Output of a DFT surrogate for materials that may not exist (not calculations)

When SrCaAl₂Si₂N₆ (space group P1, no. 1) is calculated with ML-rev-vdW-DF2, the estimated band-gap energy is 3.38 eV.
We ran ML-DFT (r2SCAN) on Ca₄Au₅Si₃ (space group Cm, no. 8) and found that its estimated band-gap energy is 0.00 eV.
We ran ML-DFT (r2SCAN) on TiC (titanium carbide) (space group P6₃/mmc, no. 194) and found that its estimated band-gap energy is 0.00 eV.
When Zn₁₁V₃Se₂ (space group I4/mmm, no. 139) is calculated with ML-r²SCAN+rVV10, the estimated band-gap energy is 0.00 eV.
We ran ML-DFT (r2SCAN) on RaGeO₃ (space group C2/c, no. 15) and found that its estimated band-gap energy is 4.04 eV.
We ran ML-r²SCAN+rVV10 on PuIBrAu (space group Imm2, no. 44) and found that its estimated band-gap energy is 0.13 eV.
When Ga₈Co₉Ni₃Ge₄ (space group I4mm, no. 107) is calculated with ML-DFT (r2SCAN), the estimated band-gap energy is 0.00 eV.
When Ta4Nb4Ru (space group I4/mmm) is calculated with ML-DFT (r2SCAN), the estimated band-gap energy is 0.00 eV.
When Y₉Sc₃Ge₄Pt₂Rh₆ (space group C2/c, no. 15) is calculated with ML-DFT (r2SCAN), the estimated band-gap energy is 0.00 eV.
We ran ML-DFT (PBEsol) on Fe₃In₇ (space group Im-3m, no. 229) and found that its estimated band-gap energy is 0.00 eV.
When CAlRhZn (space group F-43m) is calculated with ML-DFT (r2SCAN), the estimated band-gap energy is 0.00 eV.
When Ac₆Cd₃Br₈Cl₁₆ (space group C2/m, no. 12) is calculated with ML-r²SCAN+rVV10, the estimated band-gap energy is 3.97 eV.
When AgCr₅Ga₄ (space group I4₁/amd, no. 141) is calculated with ML-DFT (r2SCAN), the estimated band-gap energy is 0.00 eV.
When Mn₂Al₂Ge₂P₂Pd₁₁Pt₇ (space group Cm, no. 8) is calculated with ML-DFT (r2SCAN), the estimated band-gap energy is 0.00 eV.
When C₅H₁₂ClNO (space group P2₁/c, no. 14) is calculated with ML-r²SCAN+rVV10, the estimated band-gap energy is 5.95 eV.
When Ca2YAgTe2O2 (space group P-3m1) is calculated with ML-r²SCAN+rVV10, the estimated band-gap energy is 1.51 eV.